Estimates, from a fitted model

Columns: ML-estimated band gap [electron volts]; ML-estimated thermal conductivity [W/m·K]; ML-estimated bulk modulus [GPa]; ML-estimated volume per atom [Å³/atom]
BSbTe2O 1.3 1.42 19.3 25.4
Tb2SeS0.08O1.92 3.4 5.2 114 17.67
LaCu0.3K0.1Se2 1.5 0.91 58 25.9
Sr3AlCrO6 3.1 2.36 138 12.96
RhSiTe3 0.54 2.23 41.5 26.2
SmScS3 2.0 1.54 82 21.4
Li2ZnSnTe4 1.1 2.56 28.3 30.4
Na2Cd3Se4O12 4.8 1.38 43.3 14.82
GaSe0.92Te0.08 2.0 8.3 35.5 24.8
perovskite SmGaO3 4.9 6.0 185 11.32
SbTeI0.95Cl0.05 1.2 0.83 21.4 34.9
Li0.75Na0.25EuAsO3 2.0 1.84 59 14.85
B0.7Al0.3P 2.1 63 137 14.14
Na0.25Li0.75RhO2 1.8 5.9 130 9.80
NNb2O5Sc 2.5 3.12 197 11.27
Ga3ClO4 4.7 6.1 100 13.43
Al0.55Y0.45N (P6_3mc) 3.9 7.0 150 12.73
K2Cd3(SnS4)2 2.5 1.02 23.1 27.0
Cu2HgBr4 2.2 0.76 21.9 26.7
Cu3Sb0.25As0.75S4 1.2 2.62 78 18.74
Na3Mo0.1W0.9BrO4 4.6 1.47 33.4 17.66
Sr6Zr5O16 5.5 3.97 148 14.13
Al2CaCuO5 2.8 4.63 142 10.75
Cu2.06Zn1.02Sn0.114Ge0.456Si0.41Se4 1.5 1.96 68 21.7